# Properties predicted by machine learning for real and hypothetical materials (not calculations)

CaSrAl4 (Imm2) by ML-r2SCAN meta-GGA → bulk elastic modulus 50.9 GPa